Estimates, from a fitted model

For each compound: ML-estimated energy gap [electronvolts]; ML-estimated optical dielectric constant
Na$_{0.7}$Li$_{1.3}$S$_3$Te (space group P2$_1$/c, no. 14) is 1.9 6.4
CsLaSiSe₄ is 3.0 5.1
KGd$_{1.95}$Nd$_{0.05}$Ag$_3$Te$_5$ is 1.1 9
LaHg3(SCl3)2 is 3.3 4.1
YIn$_3$S$_6$ is 1.3 7.4
CdAlPS is 2.7 6.3
Rb$_2$Nb$_2$As$_{0.49}$P$_{1.51}$S$_{11}$ is 2.1 5.1
Ca2SbN3 is 2.3 5.6
LiNbY$_{0.0076}$O$_{1.5}$S$_{1.5}$ is 1.8 6.7
Al0.99Sb1.01Te0.15 is 1.5 10
Sm$_3$Ta$_3$Ga$_2$Ag$_2$O$_{16}$ is 3.6 4.5
SrBrI is 5.5 3.7
Cu0.515Ag0.496In1.023Se0.1Te1.866 is 0.9 9
TaAgS0.1Se1.9O7 is 3.6 4.2
Y$_3$CO$_6$ is 5.4 3.6
SiB6P is 2.9 7.7
Br$_6$Cs$_2$NaTm is 5.6 3.0
Cs$_{0.75}$Rb$_{0.25}$LaGeS$_4$ is 3.5 4.7
CdPRbS₄ (space group Pc, #7) is 3.3 4.3
As$_{0.7}$P$_{0.3}$PbSe$_3$ is 1.4 10
Sc3Fe5O12 (space group Ia-3d) is 2.0 5.0
Ca$_{0.75}$O$_{0.25}$P is 1.7 8.0
Cr$_{0.44}$Dy$_{0.56}$NO$_4$ is 2.9 3.2
Na$_3$TeS$_4$Cl is 2.5 4.1
Ca$_3$AlIn$_4$Sb$_6$As is 0.50 13
Cr$_{0.2}$AlGa$_{0.8}$Se$_3$ is 2.1 5.9
Zn$_4$SeS$_6$ is 2.5 6.9
K$_4$Hf$_3$Se$_{13.5}$O$_{0.5}$ is 2.0 6.0
Zn0.93In0.07S is 3.4 5.2
Na$_7$As$_3$Se$_{11}$ is 2.0 5.0
P4S9Se is 2.8 4.9
Bi$_{1.2}$Sb$_{0.8}$YO$_4$Cl is 2.2 5.3